Approximate values: calculated results with some random noise added.

For the copper–vacancy pair moving on the nickel sublattice in fluorite-type NiSi2 (remark: In r2SCAN the search met a form with two or more host atoms on other elements' sites, 2.9 eV under the path's top), the approximate r²SCAN top of the highest hop in which the guest moves is 3.07 eV.
Going by approximate HSE06, the top of the highest hop in which the guest moves for Cd migration by the vacancy mechanism in ZnO (P63mc, wurtzite, on Zn's site, paired with a vacancy of Zn, charge -2) should be about 0.6 eV.
Question: For the tin–vacancy pair moving on the yttrium sublattice in rhombohedral YOF (charge state -2), what is the top of the highest hop in which the guest moves in approximate r²SCAN? Answer: about 1.8 eV.
For the titanium–vacancy pair moving on the gallium sublattice in zinc-blende GaAs (charge state -2), we find the approximate r²SCAN top of the highest hop in which the guest moves to be about 0.48 eV.
Q: What is the approximate HSE06 top of the highest hop in which the guest moves for the nitrogen–vacancy pair moving on the sulfur sublattice in bulk 2H-WS2 (charge state -1)? A: about 3.36 eV.
The top of the highest hop in which the guest moves obtained with approximate r²SCAN for the tungsten–vacancy pair moving on the germanium sublattice in rutile GeO2 (charge state -2) is about 4.13 eV.
The value we adopt for the approximate HSE06 top of the highest hop in which the guest moves of the fluorine–vacancy pair moving on the oxygen sublattice in rock-salt MgO (charge state +3) (remark: The guest and the vacancy have formal charges of one sign, so they may repel, and be kept together only by the definition) is about 1.4 eV.
Approximate HSE06 predicts the top of the highest hop in which the guest moves for the nitrogen–vacancy pair moving on the sulfur sublattice in bulk 2H-MoS2 (charge state -1, unpaired electrons: 2) to be about 2.47 eV.
If approximate r²SCAN is used for the beryllium–vacancy pair moving on the aluminum sublattice in θ-Al2O3 (charge state -4) (remark: The guest and the vacancy have formal charges of one sign, so they may repel, and be kept together only by the definition), the resulting top of the highest hop in which the guest moves is about 1.67 eV.
The value we adopt for the approximate HSE06 top of the highest hop in which the guest moves of the nitrogen–vacancy pair moving on the oxygen sublattice in monoclinic ZrO2 (charge state +1) is about 1.94 eV.
Evaluating the top of the highest hop in which the guest moves for the tellurium–vacancy pair moving on the arsenic sublattice in zinc-blende BAs (charge state -2) (remark: In r2SCAN the search met a form with two or more host atoms on other elements' sites, 8.0 eV under the path's top; The r2SCAN search in 64 sites also met a path whose top is at only about 7.8 eV; The program warned of excitonic_instability at the lowest form or on the highest hop, so an electronic state may not be the lowest) with approximate r²SCAN gives about 7.50 eV.
Approximate HSE06 puts the top of the highest hop in which the guest moves for Y migration by the vacancy mechanism in HfO2 (Pca21, polar orthorhombic, on Hf's site, paired with a vacancy of Hf, charge -5) (remark: The r2SCAN search in the smaller supercell gave a path whose top lies 0.7 eV above this path's highest saddle in that same cell; The guest and the vacancy have formal charges of one sign, so they may repel, and be kept together only by the definition) at 2.45 eV.
